crystal  theory  remark  static dielectric constant
a-Ge6In9S30W55  ML-r²SCAN  a learned potential made the glass  18.8
a-O5Si95 (mass density 2.376 g cm⁻³)  ML-r²SCAN  a learned potential made the glass  16.4
amorphous Ni56Si44 oxynitride with 25% N  ML-r²SCAN  a learned potential made the glass  8.7
a-Ge40Sb28Se15Te17  ML-r²SCAN  a learned potential made the glass  31.5
a-Ge23S51Si26  ML-r²SCAN  a learned potential made the glass  8.7
a-Al0.61Si0.22Ca0.17O1.525  ML-r²SCAN  a learned potential made the glass  7.9
amorphous In42Te36Ge22  ML-r²SCAN  a learned potential made the glass  28.6
amorphous C39Si51Zn10 at 2.965 g/cm³  ML-r²SCAN  a learned potential made the glass  15.2